Surrogate-model predictions

Q: What does ML-estimated HSE06 give for a complex of a C_i interstitial and a Li atom at an interstitial site in wurtzite AlN?
A: The binding energy (positive if they attract) (C_i(0) + Li_i(+1) → C_i–Li_i(+1)) is 0.7 eV.

Task: estimate the estimated HSE06 result for a nearest-neighbor pair of Zn at a C site and B substituting for Si in β-SiC.
Answer: E_B (neutral) 2.48 eV

Task: estimate the surrogate HSE06 result for one Ga atom in place of a host Hf atom and the Ca-on-Zr substitution side by side in HfZrO4 (Pc) (an ordered alloy).
Answer: binding energy for E_F pinned at the conduction band's bottom -0.64 eV

Task: estimate the estimated HSE06 result for a single Y atom replacing La and the Cu_La substitutional defect on neighbouring sites in hexagonal La2O3.
Answer: binding energy (positive if they attract) (Fermi level at the conduction band's bottom) -0.03 eV

Q: What does estimated HSE06 give for a nearest-neighbor pair of a hydrogen interstitial and a fluorine atom occupying a silicon site in diamond cubic Si?
A: The binding energy for F_Si(0) + H_i(+1) → F_Si–H_i(+1) is 2.43 eV.

Task: estimate the estimated HSE06 result for a complex of In occupying one Hf site and the V_Hf defect at nearest-neighbour separation in monoclinic HfO2 (P21/c).
Answer: fixed-charge binding energy (q = -5) -0.66 eV

Q: What does estimated HSE06 give for interstitially diffusing W in the +4 charge state in cuprite Cu2O?
A: The rate-limiting migration barrier is 1.32 eV.

Task: estimate the ML-HSE06 result for migration of interstitial N in ZnO (P63mc) (wurtzite, charge -1).
Answer: activation energy for migration 1.72 eV